Machine-learning estimates, not calculations

- beta-Ga2O3 (C2/m), beryllium on the gallium site paired with substitutional phosphorus on the oxygen sublattice: ML-estimated HSE06 pair binding energy at total charge +4 3.37 eV
- HfSiO4 (I41/amd), single Ga atom replacing Hf and the Be-on-Hf substitution on neighbouring sites: surrogate HSE06 defect-pair binding energy for Be_Hf(0) + Ga_Hf(-1) → Be_Hf–Ga_Hf(-1) 0.74 eV
- ZnSe (F-43m), P(Zn) diffusing via V(Zn) with charge +1, zinc-blende: surrogate HSE06 rate-limiting migration barrier 2.36 eV
- ZnO, +2 state of Pt on interstitial sites, wurtzite: estimated HSE06 long-range migration barrier 1.22 eV
- bixbyite In2O3 (Ia-3), P_O-Co_i pair: estimated HSE06 (remark: shallow levels aren't counted) (+7/+5) level measured from the valence band maximum 0.82 eV
- 4H-SiC, Ti_Si-Fe_i complex: ML-HSE06 charge-neutral pair binding energy 0.69 eV
- monoclinic HfO2, P on the Hf sublattice adjacent to a single N atom replacing O: estimated HSE06 (remark: shallow levels aren't counted) ε(+6/+5) above the valence band maximum 0.34 eV
- rutile GeO2 (P42/mnm), B substituting for Ge and interstitial Cu on neighbouring sites: ML-estimated HSE06 binding energy at E_F = the conduction band's bottom 1.28 eV
- monoclinic ZrO2 (P21/c), C_Zr-Cu_Zr pair: ML-estimated HSE06 binding energy associated with C_Zr(+2) + Cu_Zr(+1) → C_Zr–Cu_Zr(+3) 1.21 eV
- GaP, mobile interstitial F in charge state +1, zinc-blende: ML-predicted r2SCAN migration energy 1.45 eV
- sinoite (Si2N2O), first-neighbour pair formed by a single O vacancy and one Re atom in place of a host Si atom: estimated HSE06 defect-pair binding energy for Re_Si(0) + v_O(0) → Re_Si–v_O(0) 1.43 eV
- silicon, Cr_i-Fe_i pair: estimated HSE06 (remark: shallow levels aren't counted) +2/+1 thermodynamic level below the CBM 0.71 eV
- α-Al2O3, complex of a C_O substitution and Te in place of one O atom: estimated HSE06 energy released by the reaction C_O(-2) + Te_O(0) → C_O–Te_O(-2) 0.93 eV
- hexagonal BN, substitutional Mo on the B site immediately neighbouring substitutional Zn on the B site: estimated HSE06 (remark: shallow levels aren't counted) position of the +2/+1 level above the VBM 1.29 eV
- wurtzite GaN, K_Ga substitutional defect with one Mn atom in place of a host Ga atom as its nearest neighbour: ML-predicted HSE06 binding energy for K_Ga(0) + Mn_Ga(+1) → K_Ga–Mn_Ga(+1) 1.13 eV
- rock-salt MgO, C on Mg's site next to Sc on Mg's site: surrogate HSE06 binding energy (positive if they attract) (C_Mg(+2) + Sc_Mg(+1) → C_Mg–Sc_Mg(+3)) -0.17 eV